Surrogate-model predictions

Q: What does surrogate HSE give for Ga on Si's site next to interstitial Cl in diamond cubic Si (Fd-3m)?
A: The binding energy (positive if they attract) (Ga_Si(-1) + Cl_i(+1) → Ga_Si–Cl_i(0)) is 0.76 eV.

Q: What does ML-HSE give for Sb on Al's site next to Sc on Al's site in wurtzite AlN (P63mc)?
A: The binding energy (positive if they attract) (Fermi level at mid-gap) is 0.02 eV.

Task: estimate the surrogate r²SCAN result for migration of the Co_{C}–V_{C} pair in SiC (F-43m) (3C, 1+ charge state).
Answer: migration barrier 4.73 eV

Task: estimate the estimated HSE result for the Al vacancy next to a substitutional Li impurity at the Al site in zinc-blende AlAs (F-43m) (remark: shallow levels aren't counted).
Answer: transition level above valence band (0/-1) 0.63 eV

Task: estimate the ML-HSE result for an interstitial K atom next to a substitutional Cu impurity at the Hf site in monoclinic HfO2 (remark: shallow levels aren't counted).
Answer: transition level above valence band (+1/0) 0.6 eV

Task: estimate the ML-HSE result for Hf on Si's site next to W on Si's site in ZrSiO4 (I41/amd) (remark: shallow levels aren't counted).
Answer: transition level above valence band (+1/0) 4.15 eV

Q: What does surrogate HSE give for an interstitial Cr atom next to a substitutional As impurity at the O site in baddeleyite (ZrO2) (remark: shallow levels aren't counted)?
A: The transition level above valence band (-1/-2) is 5.04 eV.

Task: estimate the estimated HSE result for an interstitial Li atom next to a substitutional Li impurity at the Si site in alpha-quartz SiO2.
Answer: binding energy (positive if they attract) (between neutral defects) 7.71 eV

Q: What does estimated HSE give for Hf on Al's site next to P on O's site in theta-Al2O3 (C2/m)?
A: The binding energy (positive if they attract) (Hf_Al(+1) + P_O(-1) → Hf_Al–P_O(0)) is 0.94 eV.

Q: What does estimated HSE give for a substitutional Sn impurity at the Y site next to a substitutional Ge impurity at the Y site in cubic Y2O3 (Ia-3) (remark: shallow levels aren't counted)?
A: The transition level above valence band (-3/-4) is 5.47 eV.

Q: What does estimated r²SCAN give for migration of the B_{Ir}–V_{Ir} pair in Ir (Fm-3m) (fcc)?
A: The migration barrier is 1.73 eV.

Task: estimate the ML-r²SCAN result for interstitial Fe diffusion in GaAs (F-43m) (zinc-blende, 2+ charge state).
Answer: migration barrier 0.57 eV

Q: What does estimated HSE give for a substitutional Mo impurity at the Cd site next to a substitutional Cl impurity at the Te site in zinc-blende CdTe (F-43m)?
A: The binding energy (positive if they attract) (between neutral defects) is 0.37 eV.

Task: estimate the ML-estimated HSE result for an interstitial O atom next to a substitutional Ta impurity at the Si site in beta-Si3N4.
Answer: binding energy (positive if they attract) (Ta_Si(-1) + O_i(-2) → Ta_Si–O_i(-3)) 0.2 eV

Task: estimate the surrogate HSE result for a substitutional Cl impurity at the O site next to a substitutional Be impurity at the In site in bixbyite In2O3 (Ia-3).
Answer: binding energy (positive if they attract) (Be_In(0) + Cl_O(+1) → Be_In–Cl_O(+1)) 0.88 eV

Q: What does ML-HSE give for a substitutional Li impurity at the Be site next to a substitutional Ag impurity at the Be site in alpha-BeO?
A: The binding energy (positive if they attract) (Fermi level at the conduction band's bottom) is -0.85 eV.